Machine-learning estimates, not calculations

Within ML-estimated hybrid DFT (HSE06), the (C$_\text{i}$ + N$_\text{O}$) complex in rutile SnO$_2$ is found to have a binding energy E$_b$ (N$_\text{O}$ (q = 0) + C$_\text{i}$ (q = +3) → (N$_\text{O}$–C$_\text{i}$) (q = +3), energy cost of separating the pair) of 2.92 eV.